Surrogate-model predictions

monoclinic hafnia, H-Ag pair (H_i–Ag_Hf); ML-DFT-HSE06; binding energy E_b (positive if bound) for neutral pair from neutral constituents 5.42 eV
3C-SiC in F-43m, Ge on Si's site next to P on Si's site; surrogate DFT-HSE06; binding energy E_b (positive if bound) for (Ge_Si–P_Si)^{+} formed from Ge_Si^{0} + P_Si^{+} -0.01 eV